Task: estimate the ML-r2SCAN+rVV10 result for TiO2(100) (P4_2/mnm) with a cubic YPt3(110) overlayer (remark: this method failed a lab check).
Answer: interfacial work of separation 1.4 J/m²

Q: What does ML-HSE06 give for C8H5CuCl7O2 (P-1)?
A: The estimated E_gap is 3.3 eV.

Q: What does ML-r2SCAN+rVV10 give for hexagonal Ho(0001) with a trigonal GeO2(10-10) overlayer (remark: this method failed a lab check)?
A: The interfacial work of separation is 4.7 J/m².

Task: estimate the ML-r2SCAN result for the (213) face of ScIr2B2N (I4/mmm).
Answer: electron work function 4.3 eV

Task: estimate the ML-r2SCAN+rVV10 result for C19H24Cl2N2O9 (P1).
Answer: shear modulus μ 6 GPa

Q: What does ML-r2SCAN give for Mg3PbN2Cl2 (Cm)?
A: The estimated E_gap is 2.2 eV.

Q: What does ML-r2SCAN with HSE06 band edges give for Li on Zn's site in Sr2ZnO3 (Pnma) (in the growth that favours it most) (remark: further charges may be stable)?
A: The energy of defect formation with the Fermi level at the gap centre is -0.3 eV.

Task: estimate the ML-r2SCAN+rVV10 result for C2/c Pd5B2(100) on Pm-3m HfRu(110) (remark: this method failed a lab check).
Answer: interfacial work of separation 4.0 J/m²